Output of a DFT surrogate for possibly hypothetical materials (not calculations).

melt-quenched amorphous nickel-tantalum (77 at.% Ni and 23 at.% Ta) by ML-r²SCAN (remark: a learned potential made the glass) => formation energy -0.13 eV per atom
Au₃In/AlGaN₂ (0001) Schottky contact by ML-r²SCAN with HSE06 band edges (remark: this method failed a lab check) => Schottky barrier to the conduction band 1.66 eV
V₂C (010) [Pbcn]/GaAs (110) [F4̄3m] by ML-r²SCAN+rVV10 (remark: this method failed a lab check) => work of separation 2.60 J m⁻²
P42/nmc Nb4O5(100) on Fd-3m MgSc2S4(110) by ML-r²SCAN+rVV10 with HSE06 band edges (remark: this method failed a lab check) => Schottky barrier to the conduction band 0.31 eV
NiAl(110) on SrMoO4(001) (scheelite structure) by ML-r²SCAN+rVV10 with HSE06 band edges => Schottky barrier to the conduction band 0.76 eV
Lu₃W electrode on a-ZrO₂, interfacial oxygen 4.5 nm⁻² by ML-r²SCAN (remark: a learned potential made the glass; this method failed a lab check) => Φ_m,eff 3.48 eV
Cd6InSb4Br3 (R3) by ML-r²SCAN => bulk modulus 27.7 GPa
Cu₃Au electrode on a-SiO₂ by ML-r²SCAN (remark: a learned potential made the glass; this method failed a lab check) => Φ_m,eff 4.29 eV